Predictions of a model fitted to DFT for materials that may not exist (not calculations)

amorphous Ge19.5In11.2Al5.4O63.9 was studied in ML-r2SCAN+rVV10 (remark: a learned potential made the glass), where its material density equals 4.99 g/cc. Within ML-HSE06 + SOC, the InP/In0.625Al0.375As0.75P0.25 interface (substrate: InAs(001)) (remark: this method failed a lab check) is found to have a valence band offset ΔEv (positive if lower in In0.625Al0.375As0.75P0.25) of -0.14 eV. Within ML-r2SCAN meta-GGA, orthorhombic KPtSb2 (001) (space group Cmcm, orthorhombic) is found to have a WF of 3.78 eV. an orthorhombic Y3TaO7(100)/rhombohedral CdCl2(0001) junction, lattice match 2 was studied in ML-r2SCAN+rVV10 (remark: this method failed a lab check), where its interface separation energy equals 0.32 J m⁻².